Estimates, from a fitted model

For each compound: ML-estimated incompressibility [gigapascals]; ML-estimated rigidity modulus [GPa]; ML-estimated formation enthalpy [eV/atom]
Cr₃Ru₅: 250, 107, 0.04
Ba3LaIn2: 21.2, 12.5, -0.45
PtSi4: 150, 68, -0.25
InAgSe₁.₅S₀.₅: 45.0, 14.2, -0.48
LuCsH2P2O8: 39.8, 22.6, -2.6
FeO₀.₈₂₈Cl₀.₀₉₂: 143, 48.3, -1.4
C₂GaZr: 174, 110, -0.43
Yb₀.₃Ga₀.₇HO₂: 107, 54, -2.1
In₂SeTe₂ (R3̄m, #166): 28.8, 13.4, -0.47
Ti1.25V0.75O3: 185, 78, -3.0
I₂O₇Sn (Cmc2₁, #36): 30.5, 20.6, -0.73
Br₅K₃MnO₁₅: 20.7, 11.9, -0.63
Tb₀.₂₅Gd₀.₇₅Pd₃B₀.₃₅ (Pm3̄m, #221): 148, 51, -0.8
GdPd₅: 147, 55, -0.50
B₉Fe₂K: 164, 138, -0.21
As₄Co₄CsLa: 61, 39.5, -0.60
Br₃F₆Fe: 16.2, 9.4, -1.4
Re₀.₁₆Ir₀.₈₄: 360, 238, -0.10
KSe₂Zr: 51, 27.7, -1.6
B₂Br₈Mg: 10.2, 5.5, -0.9
Ga₀.₅₃₃₆Al₀.₀₀₅₄Nb₃Te₄: 76, 36.8, -0.55
BO₃Pr: 120, 55, -3.4
CrO8PW2: 151, 75, -2.3
N₅V₆: 266, 158, -1.1
Cl₂FeO₂: 27.6, 14.8, -0.9
Ni₀.₁₆Ir₀.₈₄: 319, 171, 0.01
N₂Zr: 285, 174, -1.3
ZnCr2Te4: 57, 25.5, -0.47
NH4Sb4O6I (P6/mmm): 28.5, 14.8, -1.0
Ba₂GeMn₂Si₂: 44.8, 29.2, -0.47
CaMn₃O₁₂Ti₄: 195, 97, -3.0
Tb0.4Sm0.6ScO3: 173, 88, -3.9